# Machine-learning estimates (not simulated directly)

We ran ML-r2SCAN+rVV10 with HSE06 band edges on monolayer MoSi2N4 on NiAl(110) (remark: this method failed a lab check) and found that its electron barrier is 1.0 eV.
We ran ML-r2SCAN+rVV10 on melt-quenched amorphous Zr0.95Al0.05O1.01N0.64 (remark: a learned potential made the glass) and found that its formation energy is -2.8 eV/atom.
We ran ML-r2SCAN with HSE06's shift on amorphous Fe45Zn28Al27 oxide (remark: a learned potential made the glass; this method failed a lab check) and found that its estimated Tauc gap is 3.9 eV.
When amorphous Sb37Al35Mo28 oxide is calculated with ML-r2SCAN+rVV10 (remark: a learned potential made the glass), the Young's modulus is 77 GPa.
When the matlockite-type PbBrF (001)/cubic AgCl (110) heterointerface, lattice match 2 is calculated with ML-r2SCAN+rVV10 with HSE06 band edges, the valence offset (film less substrate) is -1.3 eV.
We ran ML-r2SCAN+rVV10 on Re(0001) on Nb-ended NbB2(0001) (aluminium diboride structure) (remark: this method failed a lab check) and found that its work of separation is 5.8 J/m².
When a (110) slab of cubic Ag2Hf3In2 in P4_332, No. 212 is calculated with ML-r2SCAN meta-GGA, the surface energy is 1.5 J/m2.
When tetragonal AuPt2Y2 in P4/mbm, No. 127 is calculated with ML-r2SCAN meta-GGA, the formation energy is -1.2 eV/atom.
When crystalline Ti on amorphous HfSiO4 is calculated with ML-r2SCAN meta-GGA (remark: a learned potential made the glass; this method failed a lab check), the effective work function is 3.9 eV.
When a (011) slab of monoclinic CsGa2S7Sr3 in P2/c, No. 13 is calculated with ML-r2SCAN+rVV10, the surface energy is 0.5 J/m2.
When the (001) surface of Ti3Nb2Ge3As2O15 in P21 is calculated with ML-r2SCAN meta-GGA, the surface energy is 0.2 J/m2.
We ran ML-r2SCAN+rVV10 with HSE06 band edges on Ni(111) on Na2O(110) (antifluorite structure) and found that its electron barrier is 0.8 eV.
We ran ML-r2SCAN+rVV10 on CsCl-type HoMg (100) grown on tetragonal Ba2OTe (001) (remark: this method failed a lab check) and found that its work of separation is 0.6 J/m².
When the trigonal GeO2 (10-10)/6H SiC (0001)B heterointerface is calculated with ML-r2SCAN+rVV10 with HSE06 band edges, the valence offset (film less substrate) is -2.5 eV.
We ran ML-r2SCAN with HSE06 band edges on vanadium on the S site in orthorhombic Ni3S8V2 in Pbam, No. 55 (remark: further charges may be stable) and found that its transition level above valence band (0/-1) is 0.8 eV.
We ran ML-r2SCAN meta-GGA on dolomite-type B2MgO6Sn and found that its hole mass is 3.1 m_e.